Surrogate-model predictions

CuAlSe2(110) (I-42d) covered by AgBr(100) (Fm-3m) was studied in ML-predicted r²SCAN+rVV10, where its ideal work of separation equals 0.57 J/m2.

P63/mmc Ru(0001) on P4/nmm LaCuOS(101) was studied in ML-predicted r²SCAN+rVV10 (remark: this method failed a lab check: work of separation), where its ideal work of separation equals 1.96 J/m2.

Y2BiO2(101) (I4/mmm) covered by HfTe3(001) (P2_1/m) was studied in ML-predicted r²SCAN+rVV10, where its ideal work of separation equals 0.84 J/m2.

Sc2Se3(001) (Fddd) covered by HfRu(110) (Pm-3m) was studied in ML-predicted r²SCAN+rVV10 (remark: this method failed a lab check: work of separation), where its ideal work of separation equals 1.73 J/m2.